Approximate values from a learned model for materials that may not exist:

With ML-DFT-r2SCAN, we obtain for dilute-limit Nb incorporation in Mo in Im-3m a solution energy relative to the elemental solute of -0.5 eV.